Surrogate-model predictions

sapphire (Al2O3), La substituting for Al and the Nb-on-Al substitution side by side by estimated HSE06 => charge-conserving binding energy for La_Al(0) + Nb_Al(+1) → La_Al–Nb_Al(+1) 0.31 eV